Estimates, from a fitted model

Columns: ML-estimated E_g [electron volts]; ML-estimated bulk modulus K [GPa]; ML-estimated Youngs modulus [gigapascals]
SrGd2Ag9Sb3O16: 2.02 113 89
Li2W1.9Mo0.1O7: 3.81 55 81
ZnGaSbSe: 1.28 60 78
AgI0.9Br0.1: 2.46 25.8 17.1
Sr3In2P4: 1.36 51 74
ZnIn0.5Sc1.5Se4: 1.39 65 69
Zn0.95Hg0.05Te: 1.97 49.2 59
Fe1.95Al0.05O3: 2.21 211 215
EuS3Pt2 [P4_12_12]: 1.06 91 79
Tl4TiSe3.76S0.24: 1.34 21.1 21.9
K6Sc2MnTe7: 2.10 19.2 21.2
Zn2Ta2O7: 3.97 144 173
KNdSnSe4: 1.93 22.5 31.3
SnSb2CH5Br3: 1.99 11.8 15.1
Ge0.09Pb0.9Se0.91S0.1: 0.30 48.2 61
HoNi0.92Sb0.92As0.08: 0.17 100 143
SmCu0.08Zn0.92AsO: 1.65 88 109
Ca3Si0.34Ge0.66O: 0.82 67 107
Rb2Be3Sn2S8: 2.95 25.8 41.4
Zn0.9Cd0.1S [P63mc]: 3.40 75 82
Mn1.92Sn0.08O3.057: 1.61 164 157
KCdLaO3: 3.68 81 96
K2In3LiS6: 3.05 30.5 38.8
La1.16Er0.84ZrS5: 1.64 78 101
Au0.8Fe0.2Cl3: 1.81 14.3 18.0
Zn2GeSe4: 2.11 44.7 63
In0.09Ga0.91Se: 1.98 34.3 47.2
Mg2AgGa0.01Al0.99S4 [I-42m]: 3.47 65 57
KScP2S6: 2.72 21.7 29.1
Ti0.99Zr0.01S3: 1.04 48.2 66
K2PdBr3.4Cl0.6: 1.72 13.6 18.2
K2Mg3Sb6N24: 3.02 34.4 52